crystal & symmetry & case & theory & remark & result \\
\hline
ordered In0.25Al0.75N & Cm, #8 & vacancy-mediated In self-diffusion, ion charge: 3, path: the easiest & ML-HSE06 on a learned potential's paths & - & migration energy 1.24 eV \\
As(0001) contact to SnSe monolayer & - & - & ML-r²SCAN+rVV10 & - & work of adhesion W_adh for rigid separation 0.37 J/m2 \\
RbSbO(OLi)4 & P-1 & - & ML-HSE06 hybrid DFT & - & predicted VBM–CBM gap 4.79 eV \\
PbZr0.75Ti0.25O3–YInO3 heterointerface, strained to NdScO3 (001) & - & - & an ML model of a dielectric-dependent hybrid + spin-orbit coupling & this method failed a lab check & VBO (PbZr0.75Ti0.25O3 − YInO3) 0.76 eV \\